A fitted model's guesses for known or invented materials.

With an ML model of the study of a defect (r2SCAN, against HSE06's band edges), we obtain for Al on Ti's site in BaTi5O11 [P21/c] (remark: further charges may be stable) a ΔHf of the defect at EF = E_VBM + Eg/2 in its most favorable growth limit of 0.47 eV.

With ML-HSE06 hybrid DFT, we obtain for RbScPC7 [P21] an estimated VBM–CBM gap of 0.00 eV.

With ML-r2SCAN meta-GGA, we obtain for Zr2MnMoRh4 [R3m] a bulk modulus B of 193 GPa.

Calculations on amorphous SiO2/HfO2 with an oxide layer of 50% Ac and 50% Li with ML-r2SCAN meta-GGA (remark: a learned potential made the glass; this method failed a lab check; the HfO2 is largely crystalline) yield a ΔVth of -0.764 V.

With ML-r2SCAN+rVV10 with HSE06 band edges, we obtain for WSe2 monolayer/Zr (10-10) (remark: this method failed a lab check) a Schottky barrier height for electrons of 0.75 eV.

Calculations on Nd4Be3Se3O6 [P21/c] with ML-r2SCAN0 (remark: without LO-TO splitting) yield a highest Γ-point phonon frequency of 991 1/cm.

Calculations on LiInSn [F-43m] with ML-r2SCAN meta-GGA yield a modulus of elasticity in shear of 28.0 GPa.

Calculations on SrSi4O9 [P-6c2] with ML-r2SCAN meta-GGA yield a direction-averaged coefficient of linear thermal expansion (CLTE) at 300 K of 3.3 ×10⁻⁶ K⁻¹.